Machine-learning estimates, not calculations

1. rhombohedral InF3(0001)/trigonal MgBr2(0001) interface: ML-estimated r²SCAN+rVV10 work of separation per unit area 0.22 J m-2
2. Fm-3m Pt(111) on Fm-3m Ag(100): ML-estimated r²SCAN+rVV10 work of separation per unit area 3.08 J m-2
3. orthorhombic Ga(100)/rhombohedral KErS2(10-14) interface: ML-estimated r²SCAN+rVV10 (remark: this method failed a lab check: work of separation) work of separation per unit area 0.67 J m-2
4. tetragonal Mo3B2(110)/cubic Ni3Si(110) interface: ML-estimated r²SCAN+rVV10 work of separation per unit area 5.48 J m-2
5. tetragonal In(101)/hexagonal Re(10-10) interface: ML-estimated r²SCAN+rVV10 work of separation per unit area 2.98 J m-2
6. cubic Ni(100)/cubic LaSb(100) interface: ML-estimated r²SCAN+rVV10 work of separation per unit area 2.39 J m-2
7. tetragonal WSi2(110)/cubic PdCu3(111) interface: ML-estimated r²SCAN+rVV10 work of separation per unit area 3.75 J m-2
8. orthorhombic PtGeSe(010)/tetragonal SnO(001) interface: ML-estimated r²SCAN+rVV10 work of separation per unit area 0.32 J m-2
9. orthorhombic SiSe2(100)/orthorhombic Ca2SnO4(010) interface: ML-estimated r²SCAN+rVV10 work of separation per unit area 0.32 J m-2
10. rhombohedral PtCoO2(0001)/rhombohedral TeO3(0001) interface: ML-estimated r²SCAN+rVV10 (remark: this method failed a lab check: work of separation) work of separation per unit area 3.83 J m-2
11. cubic YPd3(110)/cubic KMgF3(100) interface: ML-estimated r²SCAN+rVV10 (remark: this method failed a lab check: work of separation) work of separation per unit area 1 J m-2
12. tetragonal V3S(110)/orthorhombic BaPd(010) interface: ML-estimated r²SCAN+rVV10 work of separation per unit area 1.14 J m-2
13. cubic NdZn(110)/rhombohedral PtTe(0001) interface: ML-estimated r²SCAN+rVV10 work of separation per unit area 1.66 J m-2
14. cubic ZrIr3(100)/cubic NbN(100) interface: ML-estimated r²SCAN+rVV10 work of separation per unit area 3.97 J m-2
15. cubic InP(100)/orthorhombic BaMgF4(010) interface: ML-estimated r²SCAN+rVV10 work of separation per unit area 0.48 J m-2
16. cubic Co2MnSi(110)/cubic Ba2MgWO6(111) interface: ML-estimated r²SCAN+rVV10 (remark: this method failed a lab check: work of separation) work of separation per unit area 0.87 J m-2
17. P-43m Cu3VS4(110) on P2/c YTaO4(010): ML-estimated r²SCAN+rVV10 work of separation per unit area 0.55 J m-2
18. cubic TbAs(100)/orthorhombic PdP2O6(010) interface: ML-estimated r²SCAN+rVV10 (remark: this method failed a lab check: work of separation) work of separation per unit area 1.01 J m-2
19. cubic ScRh3(111)/tetragonal BiOI(001) interface: ML-estimated r²SCAN+rVV10 (remark: this method failed a lab check: work of separation) work of separation per unit area 0.98 J m-2
20. orthorhombic CaSnO3(010)/orthorhombic Ca3Ti2O7(100) interface: ML-estimated r²SCAN+rVV10 work of separation per unit area 2.94 J m-2
21. rhombohedral B13C2(0001)/cubic TiIr3(111) interface: ML-estimated r²SCAN+rVV10 work of separation per unit area 5.81 J m-2
22. rhombohedral PtTe(0001)/monoclinic TiS3(001) interface: ML-estimated r²SCAN+rVV10 (remark: this method failed a lab check: work of separation) work of separation per unit area 0.36 J m-2
23. Ta(110)–O-ended PdCoO2(0001) (delafossite type) interface: ML-estimated r²SCAN+rVV10 (remark: this method has passed no lab check, and failed one on pairs that react) interface separation energy 5.41 J m-2
24. tetragonal TiGa3(001)/tetragonal CsAuCl3(001) interface: ML-estimated r²SCAN+rVV10 (remark: this method failed a lab check: work of separation) work of separation per unit area 0.41 J m-2